Surrogate-model predictions

We ran surrogate HSE06 on Ba on Hf's site next to interstitial vanadium (V, which isn't a vacancy) in monoclinic HfO2 [P21/c] (remark: shallow levels aren't counted) and found that its transition level ε(0/+) measured down from the CBM is 2.64 eV.
When the Cu_{Zr}-Ga_{Zr} associate in m-ZrO2 is calculated with ML-predicted HSE06 (remark: shallow levels aren't counted), the transition level ε(3-/2-) measured down from the CBM is 2.89 eV.
When the Be_{In}-Cl_{O} associate in cubic In2O3 is calculated with ML-estimated HSE06 (remark: shallow levels aren't counted), the transition level ε(+/2+) measured down from the CBM is 2.09 eV.
When the Co_{i}-Fe_{i} associate in sapphire (Al2O3) is calculated with estimated HSE06 (remark: shallow levels aren't counted), the transition level ε(4+/5+) measured down from the CBM is 7.07 eV.
We ran ML-estimated HSE06 on the Sn_{Si}-Y_{Si} associate in low quartz (SiO2) (remark: shallow levels aren't counted) and found that its transition level ε(-/0) measured down from the CBM is 5.5 eV.